Surrogate-model predictions for real and hypothetical materials

With ML-HSE06 + spin-orbit coupling, we obtain for an AlGaSb (Al content 18.75%)/In0.875Al0.125As0.5625Sb0.4375 heterostructure, (001) orientation, at the in-plane lattice constant of InP (remark: this method failed a lab check) a hole barrier from the first layer into the second of 0.21 eV. Calculations on an InGaP (In content 75%)/Al0.9375Ga0.0625As0.6875P0.3125 heterostructure, (110) orientation, at the in-plane lattice constant of Cd0.0625Mg0.9375Se with ML-HSE06 + spin-orbit coupling (remark: this method failed a lab check) yield a hole barrier from the first layer into the second of 0.07 eV. With ML-HSE06 + spin-orbit coupling, we obtain for an InGaSb (In content 12.5%)/InP heterostructure, (001) orientation, at the in-plane lattice constant of GaAs (remark: this method failed a lab check) a hole barrier from the first layer into the second of 1.47 eV. Calculations on an InGaAs (In content 50%)/In0.5Ga0.5As0.5Sb0.5 heterostructure, (110) orientation, at the in-plane lattice constant of AlSb with ML-HSE06 + spin-orbit coupling (remark: this method failed a lab check) yield a hole barrier from the first layer into the second of -0.18 eV. Calculations on an InGaAs (In content 56.25%)/AlAsP (P content 31.25%) heterostructure, (001) orientation, at the in-plane lattice constant of GaAs with ML-HSE06 + spin-orbit coupling (remark: this method failed a lab check) yield a hole barrier from the first layer into the second of 0.87 eV. With ML-HSE06 + spin-orbit coupling, we obtain for an InAsP (P content 62.5%)/In0.9375Al0.0625As0.125P0.875 heterostructure, (001) orientation, at the in-plane lattice constant of InP (remark: this method failed a lab check) a hole barrier from the first layer into the second of 0.20 eV. Calculations on an AlGaN (Al content 87.5%)/In0.125Al0.75Ga0.125N heterostructure, (0001) orientation, at the in-plane lattice constant of AlN with ML-HSE06 + spin-orbit coupling (remark: this method failed a lab check) yield a hole barrier from the first layer into the second of -0.43 eV. Calculations on a CdSe/In0.3125Al0.6875As0.5625Sb0.4375 heterostructure, (001) orientation, at the in-plane lattice constant of InP with ML-HSE06 + spin-orbit coupling (remark: this method failed a lab check) yield a hole barrier from the first layer into the second of -0.99 eV.